Ba2AuN [R-3m, #166], pair of Au_Ba and Ba_Au antisite defects, charge: 0 by ML-r2SCAN → close anti-site pair energy 2.97 eV